Learned estimates of DFT results for materials that may not exist (not simulated directly)

We ran ML-r2SCAN shifted to the HSE06 gap on Li₆Mg₅S₆Se₂ [C2/c, No. 15] and found that its refractive index at 589 nm is 2.21.
When BaF₁₂Rh₂ [P1̄, No. 2] is calculated with ML-r2SCAN+rVV10 shifted to the HSE06 gap, the refractive index at 589 nm is 2.03.
We ran ML-r2SCAN+rVV10 shifted to the HSE06 gap on Ag₂F₃Li [Cmcm, No. 63] and found that its refractive index at 589 nm is 1.81.
When Be₅CdCu₄N₂O₇ [I4̄m2, No. 119] is calculated with ML-r2SCAN shifted to the HSE06 gap, the refractive index at 589 nm is 2.32.
When BeCdS₂ [P4̄m2, No. 115] is calculated with ML-r2SCAN shifted to the HSE06 gap, the refractive index at 589 nm is 2.38.
When Pt₃Si₃Sr₄Te₄ [P1, No. 1] is calculated with ML-r2SCAN shifted to the HSE06 gap, the refractive index at 589 nm is 3.65.
When Al₆AuNa₃O₁₂ [R3̄m, No. 166] is calculated with ML-r2SCAN shifted to the HSE06 gap, the refractive index at 589 nm is 1.81.
When Rb₃SbSc₄SeTe₈ [P1̄, No. 2] is calculated with ML-r2SCAN+rVV10 shifted to the HSE06 gap, the refractive index at 589 nm is 3.76.
When MoO₂₄Sr₈Zr₇ [P2₁/m, No. 11] is calculated with ML-r2SCAN+U shifted to the HSE06 gap, the refractive index at 589 nm is 2.11.
When LiO₈W₃Y [P3m1, No. 156] is calculated with ML-r2SCAN+U shifted to the HSE06 gap, the refractive index at 589 nm is 2.53.
We ran ML-r2SCAN+U shifted to the HSE06 gap on CaFe₂O₆Sc [Pmn2₁, No. 31] and found that its refractive index at 589 nm is 2.26.
We ran ML-r2SCAN+rVV10 shifted to the HSE06 gap on Ag₂As₂Cl₇In [Imm2, No. 44] and found that its refractive index at 589 nm is 2.19.